Estimates for ideal, clean interfaces

| Crystal | Theory | Remark | Interfacial work of separation [J/m²] |
|---|---|---|---|
| P213 PdGa(111) on R-3m SrNiF6(11-20) | ML-r2SCAN+rVV10 | this method failed a lab check: work of separation | 2.22 |
| Pm-3m ScAl3(111) on an I-42d CuInS2(103) substrate | ML-r2SCAN+rVV10 | this method failed a lab check: work of separation | 1.63 |
| Ce(111)/Mo2N(101) interface | ML-r2SCAN+rVV10 | this method has passed no lab check, and failed one on pairs that react | 3.71 |
| Fd-3m C(110) on a F-43m LiZnN(110) substrate | ML-r2SCAN+rVV10 | - | 3.21 |